| compound | symmetry | theory | high-frequency relative permittivity |
|---|---|---|---|
| TbSnGe2H3Se6 | P-1 | ML-HSE06 | 6.69 |